1. Mn3CoAs4 [P2/m]: ML-r²SCAN Drude plasma energy ħΩ_p 4.65 eV
2. La3ZnGa2Au8 [Pmmm]: ML-r²SCAN Drude plasma energy ħΩ_p 4.22 eV
3. Pt3AgSn6 [I4/mmm]: ML-r²SCAN Drude plasma energy ħΩ_p 4.59 eV
4. La3FeRh [C2/m]: ML-r²SCAN Drude plasma energy ħΩ_p 1.95 eV
5. Ti2Si2Ni21Pd7 [P-3m1]: ML-r²SCAN Drude plasma energy ħΩ_p 2.83 eV
6. As2TiTe4 [P-3m1]: ML-r2SCAN+rVV10 Drude plasma energy ħΩ_p 0.93 eV
7. Ca6Ag5Sr [Cmmm]: ML-r²SCAN Drude plasma energy ħΩ_p 4.66 eV
8. Hf7InSn8Pd7Pt8W [Fmmm]: ML-r²SCAN Drude plasma energy ħΩ_p 2.51 eV
9. Ti6NbIn5 [Cmmm]: ML-r²SCAN Drude plasma energy ħΩ_p 1.89 eV
10. Sr2Rh2Au [P-31m]: ML-r²SCAN Drude plasma frequency calculated with r2SCAN 2.96 eV
11. NbMnAl2 [P4/mmm]: ML-r²SCAN Drude plasma energy ħΩ_p 4.15 eV
12. Mg5Pd4Ir [P4/mmm]: ML-r²SCAN Drude plasma energy ħΩ_p 5.44 eV
13. IrAu2Zn6 [C2/m]: ML-r²SCAN Drude plasma energy ħΩ_p 5.81 eV
14. Co2Pt2GeB [P4mm]: ML-r²SCAN Drude plasma energy ħΩ_p 3.30 eV
15. La2SrHf3 [P4/mmm]: ML-r²SCAN Drude plasma energy ħΩ_p 3.25 eV
16. BeZnSn15Ge4Au [Amm2]: ML-r²SCAN Drude plasma energy ħΩ_p 3.18 eV
17. MoIr2Pt6 [P-31m]: ML-r²SCAN Drude plasma energy ħΩ_p 5.11 eV
18. BaMg6Sn4 [P-6m2]: ML-r²SCAN Drude plasma energy ħΩ_p 2.58 eV
19. RuC2 [Pnnm]: ML-r²SCAN Drude plasma energy ħΩ_p 4.99 eV
20. Ti2Te4Pt2CN [R-3m]: ML-r2SCAN+rVV10 Drude plasma energy ħΩ_p 2.72 eV
21. Pa10Al9Pd6Au5 [Pm]: ML-r²SCAN Drude plasma energy ħΩ_p 1.58 eV
22. CoCu3Al6 [Pmmm]: ML-r²SCAN Drude plasma energy ħΩ_p 4.99 eV
23. Ba2Ir3LaSb4 [P-4m2]: ML-r²SCAN Drude plasma energy ħΩ_p 3.28 eV
24. LaRhAs2 [R-3m]: ML-r²SCAN Drude plasma energy ħΩ_p 1.67 eV